## amorphous Zr0.64Mo0.3Hf0.06
ML-r²SCAN results
remark: a learned potential made the glass; the modulus is about 15% above a fully relaxed glass's
Young's modulus: 76 GPa

## amorphous Nb0.36Cu0.32Cr0.07B0.25
ML-r²SCAN results
remark: a learned potential made the glass; the modulus is about 15% above a fully relaxed glass's
Young's modulus: 159 GPa

## amorphous B47H25Si13C15 at 2.198 g/cm³
ML-r2SCAN+rVV10 results
remark: a learned potential made the glass
Young's modulus: 189 GPa

## amorphous In0.69Mg0.23Zn0.08O1.34
ML-r2SCAN+rVV10 results
remark: a learned potential made the glass
Young's modulus: 112 GPa

## amorphous La46Zr28Y20Ge6 oxide
ML-r2SCAN+rVV10 results
remark: a learned potential made the glass
Young's modulus: 99 GPa

## amorphous Al0.5Hf0.25Lu0.16Si0.09O1.67
ML-r2SCAN+rVV10 results
remark: a learned potential made the glass
Young's modulus: 134 GPa

## amorphous gallium aluminum silicon hafnium oxynitride (Al/(Ga+Al+Si+Hf) = 0.24, Si/(Ga+Al+Si+Hf) = 0.18, Hf/(Ga+Al+Si+Hf) = 0.18, N/(N+O) = 0.28)
ML-r2SCAN+rVV10 results
remark: a learned potential made the glass
Young's modulus: 138 GPa

## amorphous As32Ge5Sb63
ML-r2SCAN+rVV10 results
remark: a learned potential made the glass
Young's modulus: 31.8 GPa